Estimated by a model fitted to DFT

Crystal  Method  Remark  Work of separation [J/m²]
P6422 TaSi2(0001) on Fm-3m Fe3Al(100)  ML-r2SCAN+rVV10  -  4.6
B₆O (011̄2) (R3̄m) on top of Sr₃BiN (100) (Pm3̄m)  ML-r2SCAN+rVV10  -  2
LaMg₃ (110) (Fm3̄m) on top of Sb₂Te₃ (0001) (R3̄m)  ML-r2SCAN+rVV10  this method failed a lab check: work of separation  1
Li (110) (Im3̄m) on top of HfO₂ (100) (Pca2₁)  ML-r2SCAN+rVV10  this method failed a lab check: work of separation  1.4
Bi₂Ir₂O₇ (111) (Fd3̄m) on top of MoO₂ (100) (P4₂/mnm)  ML-r2SCAN+rVV10  -  1.1
Ni(111) on La-ended La2SiO5(010) (X1 oxyorthosilicate structure)  ML-r2SCAN+rVV10  this method failed a lab check: a work of adhesion's change between two substrates  1.3
Ag (111) (Fm3̄m) on top of YF₃ (010) (Pnma)  ML-r2SCAN+rVV10  this method failed a lab check: work of separation  0.4
LiO (0001) (P6₃/mmc) on top of Cu₃VSe₄ (110) (P4̄3m)  ML-r2SCAN+rVV10  -  0.8
Pm-3m ErMg(100) on R-3c Ti2O3(0001)  ML-r2SCAN+rVV10  -  2.8
RbTmO₂ (101̄4) (R3̄m) on top of BiI₃ (011̄2) (R3̄)  ML-r2SCAN+rVV10  -  0.5
Im-3m K(110) on F-43m SiGe(110)  ML-r2SCAN+rVV10  this method failed a lab check: work of separation  1.1
P212121 KAs(001) on Fm-3m CaTe(100)  ML-r2SCAN+rVV10  -  0.4
Sc (0001)/YVO₄ (100)  ML-r2SCAN+rVV10  this method failed a lab check: a work of adhesion's change between two substrates  3
I-43d Y2C3(100) on P-4m2 AlInP2(001) [zincblende (100)]  ML-r2SCAN+rVV10  this method failed a lab check: work of separation  2.2
Sc₂O₂S (0001) (P6₃/mmc) on top of Mg₄Ta₂O₉ (0001) (P3̄c1)  ML-r2SCAN+rVV10  -  0.7
WC (101̄0) (P6̄m2) on top of NbGa₃ (001) (I4/mmm)  ML-r2SCAN+rVV10  -  3.6
SnF₃ (100) (Fm3̄m) on top of CaPtO₃ (011) (Cmcm)  ML-r2SCAN+rVV10  -  1.2
SrPd₅ (101̄0) (P6/mmm) on top of Y₂Si₂O₇ (010) (C2/m)  ML-r2SCAN+rVV10  this method failed a lab check: work of separation  1.2
CaCd₂Sb₂ (0001) (P3̄m1) on top of BaAl₂O₄ (0001) (P6₃22)  ML-r2SCAN+rVV10  -  1
ScNi₂ (110) (Fd3̄m) on top of Nb₅Si₃ (110) (I4/mcm)  ML-r2SCAN+rVV10  -  4.5
ScAl₃ (100) (Pm3̄m) on top of Ru (101̄0) (P6₃/mmc)  ML-r2SCAN+rVV10  -  4.4
Fm-3m Pb(100) on P4/nmm CaHI(001)  ML-r2SCAN+rVV10  this method failed a lab check: work of separation  0.2
Ti₂N (111) (P4₂/mnm) on top of LaVO₄ (010) (P2₁/c)  ML-r2SCAN+rVV10  this method failed a lab check: work of separation  2.5
Ba₂HfS₄ (110) (I4/mmm) on top of MoS₂ (0001) (R3m)  ML-r2SCAN+rVV10  -  0.2